Neural-network predictions for possibly hypothetical materials (not first-principles results).

Q: What does ML-r2SCAN+U give for rhombohedral BaCr2SiO6 (R3)?
A: The ab-plane effective electron mass is 2.11 m_e.